| Formula | Space group | Theory | Hole mass [m_e] |
|---|---|---|---|
| K3TlIn2Cl6 | Pca21 | ML-r2SCAN+rVV10 | 1.0 |
| ordered Sr0.5Ca0.5InBr3 | R3 | ML-r2SCAN+rVV10 | 3 |